Machine-learning estimates, not calculations

Formula, Theory, Remark, Work of separation [J/m²]
Fm-3m ScN(100) on P42/mnm MgH2(100), estimated r²SCAN+rVV10, -, 0.8
Pnma Ni2Si(100) on P-6m2 ZrTe(11-20), estimated r²SCAN+rVV10, -, 2.66
Li2O(111) (Fm-3m) with an InF3(01-12) (R-3c) overlayer, estimated r²SCAN+rVV10, -, 0.49
HfB12(111) (Fm-3m) with a LuMg(100) (Pm-3m) overlayer, estimated r²SCAN+rVV10, -, 4.91
MgH2(110) (P42/mnm) with a ScB2(10-11) (P6/mmm) overlayer, estimated r²SCAN+rVV10, this method failed a lab check: work of separation, 1.6
Al3Sc(111) on B-ended MoB2(0001) (rhombohedral MoB2 structure), estimated r²SCAN+rVV10, "this method has passed no lab check, and failed one on pairs that react", 3.02
P(010) (Cmce) with a ZnSe(110) (F-43m) overlayer, estimated r²SCAN+rVV10, -, 0.24
C2/m CoGe(001) on I41/amd BaCu2O2(001), estimated r²SCAN+rVV10, this method failed a lab check: work of separation, 2.23
tetragonal zirconia-structured HfO2(101)/Sr(001) interface, estimated r²SCAN+rVV10, this method failed a lab check: a work of adhesion's change between two substrates, 0.92
LaP(100) (Fm-3m) with an AuBr(001) (P42/ncm) overlayer, estimated r²SCAN+rVV10, -, 0.47
K3OI(100) (Pm-3m) with a Mo(111) (Im-3m) overlayer, estimated r²SCAN+rVV10, this method failed a lab check: work of separation, 1.8
Fm-3m Au(110) on F-43m GaAs(111)A, estimated r²SCAN+rVV10, this method failed a lab check: work of separation, 1.86
Hf3Te2(001) (I4/mmm) with a CuAu3(100) (Pm-3m) overlayer, estimated r²SCAN+rVV10, -, 1
GaP(100) (F-43m) with a Co2MnGa(100) (Fm-3m) overlayer, estimated r²SCAN+rVV10, this method failed a lab check: work of separation, 3.34
Xe(100) (Fm-3m) with a ZnTe(100) (F-43m) overlayer, estimated r²SCAN+rVV10, -, 0.18
P6222 NbSi2(10-10) on R-3c Ni3C(01-12), estimated r²SCAN+rVV10, -, 4.53